* LaY$_2$ScSe$_6$(10$\bar{1}$1) [R3]: ML-r²SCAN+rVV10 ionisation energy 5.63 eV
* non-crystalline Se-Ge-Al (17 at.% Ge and 15 at.% Al, balance Se): ML-HSE06 (remark: a learned potential made the glass) estimated E$_{gap}$ (excl. tail states) 2.33 eV
* BaCaAg$_2$Ru$_2$ [Imma]: ML-r2SCAN ω$_p$ 3.85 eV
* Cu$_3$ZnO$_4$ [P2/c], paired Zn-on-O and O-on-Zn antisites, charge: 0: ML-r2SCAN formation energy of a pair of neighbouring anti-site defects 6.36 eV
* SrRh$_6$Ga$_3$As(20$\bar{2}$1) [P$\bar{6}$m2]: an ML model of the study of adsorption in HSE06 (starting from r²SCAN's structures) E$_{ads}$(O) from HSE06 -0.06 eV
* SrF$_2$(110) [Fm$\bar{3}$m] on top of Ba$_2$ZnN$_2$(101) [I4/mmm]: ML-r²SCAN+rVV10 with HSE06 band edges valence band lineup (SrF$_2$ measured from Ba$_2$ZnN$_2$) -6.03 eV
* LaY$_2$Mg$_2$O$_6$ [P4/nmm], paired Y-on-La and La-on-Y antisites, charge: 0: ML-r2SCAN formation energy of a pair of neighbouring anti-site defects -0.16 eV
* amorphous Co77Nb23: ML-r2SCAN (remark: a learned potential made the glass) formation energy 0.08 eV per atom
* Sr$_2$Zr$_3$Ga$_4$Pd$_7$ [Pna2$_1$]: ML-r2SCAN ω$_p$ 2.08 eV
* SrIn$_2$Se$_4$ [Fddd], Sr monovacancy, growth conditions most conducive to defect formation: ML-r²SCAN+rVV10 with HSE06 band edges (remark: further charges may be stable) defect formation energy at mid-gap 1.23 eV
* non-crystalline In-Mg-W-O (cation ratio In:Mg:W = 62:25:13): ML-r²SCAN+rVV10 (remark: a learned potential made the glass) Young's modulus 102 GPa
* Sr2Hf7O16 [P-31m], (2-1-11) surface: ML-r2SCAN E$_{surf}$ 0.98 J/m^2
* Al$_4$SnO$_7$ [Pmn2$_1$], Nb substitutional on Sn, growth conditions most conducive to defect formation: ML-r²SCAN with HSE06 band edges (remark: further charges may be stable) defect formation energy at mid-gap 2.64 eV
* monoclinic UNa$_{3}$P$_{2}$S$_{6}$ [C2/m]: ML-r2SCAN electron band mass 3.7 m_0
* BaCuSi$_2$P$_3$ [P2$_1$/m], C substitutional on P: ML-r²SCAN with HSE06 band edges (remark: further charges may be stable) acceptor ionization energy (0/-) 0.08 eV
* BeO(10$\bar{1}$0) [P6$_3$mc] on top of Ca$_3$WO$_6$(010) [P2$_1$/c]: ML-r²SCAN+rVV10 with HSE06 band edges valence band lineup (BeO measured from Ca$_3$WO$_6$) -0.02 eV